Formula; Symmetry; Theory; States at the Fermi level [per eV per atom]
monoclinic Mo6NiVZr2; P2_1/m; ML-DFT (r2SCAN); 0.701